According to ML-r2SCAN+rVV10, the Ce(001)/YF3(111) interface (remark: this method failed a lab check) has a work of interfacial separation per unit area of 0.96 J/m².
At the ML-r2SCAN+rVV10 level, a two-layer HfGa2N2Te2 slab (remark: this method failed a lab check) shows a separation work of 0.309 J/m².
According to ML-r2SCAN, quasi-harmonic to first order, Be2 Co1 P3 Pd2 Sc1 (Pnnm) has an α_V/3 at room temperature (r2SCAN) of 11.5 ×10⁻⁶ K⁻¹.
According to ML-r2SCAN, La3 P1 Se2 (C2/m) has an orientation-averaged linear expansion coefficient α(300 K) of 10.1 ×10⁻⁶ K⁻¹.
According to ML-r2SCAN+rVV10, In1 N1 Y3 (Pm-3m) has an E_f of -1.23 eV/atom.
According to ML-r2SCAN+rVV10, Co2B(101) [I4/mcm] covered by TaON(100) [P2_1/c] (remark: this method failed a lab check) has an interface separation energy of 2.14 J/m².
At the ML-r2SCAN level, Ir1 La6 Pt5 (C2/m) shows a K_0 of 84 GPa.
At the ML-r2SCAN with HSE06 band edges level, Li on Zn's site in CuZn2AlSe4 (I-42m) (remark: further charges may be stable) shows an E(0/-) - E_VBM of 0.21 eV.
According to ML-r2SCAN with HSE06 band edges, TaAl3 deposited on ZnO(0001) (remark: this method failed a lab check) has an electron injection barrier of -0.64 eV.
According to ML-HSE06, Ag vacancy in AgRhAl2Te4 (I-4) (remark: further charges may be stable) has an E(0/-) - E_VBM of 0.09 eV.
According to ML-r2SCAN, the (10-14) facet of C2 Hf1 Mo1 (R-3m) has a work function Φ of 3.61 eV.
According to ML-r2SCAN, potassamide (Fddd) has an electron effective mass of 0.47 m_0.
At the ML model of the study of adsorption in HSE06 (starting from r2SCAN's structures) level, the (110) surface of CoTiMoO6 (P42nm) shows an OH adsorption energy (HSE06) of 0.97 eV.
According to ML-r2SCAN, LiBi3O4F2 (Amm2) has an electron effective mass of 0.53 m_0.
According to ML-r2SCAN, Cs1 F1 O5 Ta2 (I-4m2) has a static k value of 34.4.
According to ML-r2SCAN, Al1 Pd1 Pt14 (Amm2) has a predicted band gap of 0.00 eV.